A fitted model's guesses for known or invented materials (not simulated directly):

an ML model of a learned potential run on amorphous Se64Ga20Si16 finished: density (d) = 3.83 g cm⁻³
ML-r2SCAN+rVV10 run on BiMg2Se3F (P-1) finished: electron band mass = 0.36 m₀
ML-r2SCAN+rVV10 with HSE06 band edges run on WSe2 (No. 194), V_{W}, growth conditions giving the lowest defect formation energy (remark: further charges may be stable) finished: formation energy for E_F in the middle of the band gap = 3.37 eV
ML-r2SCAN+U run on Ni(BF4)2 (No. 62), (001)-oriented surface finished: valence band maximum below the vacuum level = 9.88 eV